Neural-network predictions.

Crystal & Space group & Theory & Smallest principal value of unscreened ħω_p [eV] \\
\hline
YPdAl2 & Cmcm & ML-r²SCAN & 3.40 \\
Ag1 Al2 Ba1 In1 & I4̄m2 & ML-r²SCAN & 4.50 \\
Ta3Ni3Ag12Te16 & Pmma & ML-r2SCAN+rVV10 & 0.40 \\
Ba2Ga2CuSn3Pd2Pt7 & P4mm & ML-r²SCAN & 2.45 \\
Ag1 Al4 Ca2 Ga3 & P4̄m2 & ML-r²SCAN & 1.88 \\
Ge2 Mg1 Rh2 & P3̄m1 & ML-r²SCAN & 4.62 \\
Al2 Pd3 & Cmcm & ML-r²SCAN & 5.58 \\
Mg1 Pd1 Y2 & Pmmn & ML-r²SCAN & 2.46 \\
As4 Bi1 La5 & I4/mmm & ML-r2SCAN+rVV10 & 0.86 \\
Hf4Zr2Ir2Pd2Rh & C2/m & ML-r²SCAN & 2.52 \\
Hf1 Mn5 Rh5 & C2/m & ML-r²SCAN & 2.28 \\
LaCu2Zn & R-3m & ML-r²SCAN & 3.56 \\
Ca8 In5 Zn1 & I4̄ & ML-r²SCAN & 2.03 \\
Ni2Pt2SnW & P4mm & ML-r²SCAN & 3.13 \\
Ba1 F1 Sr2 & Fd3̄m & ML-r2SCAN+rVV10 & 1.44 \\
In1 N1 Nb3 & R3̄c & ML-r²SCAN & 2.99 \\